Machine-learning estimates for materials that may not exist.

I-43m Pd16S7(110) on P63/mmc V2AlC(0001) by ML-r2SCAN+rVV10 (remark: this method failed a lab check) -> separation work 4.4 J m⁻²